Machine-learning estimates, not calculations

{"formula": "α-Al2O3", "case": "Ge(i) in the -2 charge state", "xc": "ML-estimated r2SCAN", "activation energy for migration [eV]": 2.25}
{"formula": "m-HfO2", "case": "Al incorporated on the Hf sublattice adjacent to vanadium in an interstitial position", "xc": "ML-hybrid DFT (HSE06)", "remark": "shallow levels aren't counted", "trap level E_t − E_v (0/-) [eV]": 4.4}
{"formula": "4H-SiC", "case": "+1 state of Co_Si with a neighbouring V_Si", "xc": "ML-predicted r2SCAN", "energy barrier for diffusion (excluding formation) [eV]": 5.34}
{"formula": "m-ZrO2", "case": "O vacancy adjacent to vanadium in an interstitial position", "xc": "estimated DFT-HSE06", "E_bind for Fermi energy at mid-gap (> 0 is attractive) [eV]": -0.31}
{"formula": "α-quartz SiO2", "case": "one I atom in place of a host O atom and a vacant O site on neighbouring sites", "xc": "estimated HSE06", "charge-conserving binding energy for I_O(0) + v_O(-1) → I_O–v_O(-1) [eV]": 1.88}